# Neural-network predictions for real and hypothetical materials (not calculations)

crystal  space group  case  theory  remark  result
rutile-type CoF2  -  at T = 300 K  ML-r²SCAN+U  -  phonon thermal conductivity of the isotopically pure crystal 10.9 W/m·K
HfCa2Rh3  Immm, #71  -  ML-DFT (r2SCAN)  -  Drude plasma energy ħΩ_p 4.38 eV
amorphous Ti41Al35Si24 oxynitride with 30% N  -  -  ML-DFT (r2SCAN)  a learned potential made the glass  static dielectric constant 14.6
KCu3O2  C2/m  -  ML-hybrid DFT (HSE06)  -  ΔEf -0.75 eV/atom
AlP0.8125As0.1875/Ga0.625In0.375P interface, strained to GaAs (001)  -  -  ML-HSE06 + spin-orbit coupling  this method failed a lab check  conduction band discontinuity ΔEc (positive if higher in In0.375Ga0.625P) 0.46 eV
Sr4Mn3O10  P-1  Sr migration by the vacancy mechanism, charge: 2, path: the easiest  ML-HSE06 on a learned potential's paths  -  migration barrier Em 1.80 eV
Zr6Nb2InGa3Fe4  Amm2, #38  -  ML-DFT (r2SCAN)  -  bulk modulus B 124 GPa
Ir2Si3  Pmn21, #31  point defect V_{Si}[0], Si-rich conditions  ML-DFT (r2SCAN)  -  formation energy E_f 2.05 eV
ScSr2CSb  P4/mmm, #123  -  ML-hybrid DFT (HSE06)  -  estimated band-gap energy 0.00 eV
Cu2Al2Te3S  C2, #5  point defect Si_{Al}  ML-DD-RSH-CAM  further charges may be stable  (+/0) donor level above the valence band 1.60 eV
Be6BPO4N4  Pmn21  -  ML-r²SCAN+rVV10  -  hole effective mass 1.26 m_e
Y3OsNb5  P-62m, #189  -  ML-DFT (r2SCAN)  -  Drude plasma energy ħΩ_p 2.86 eV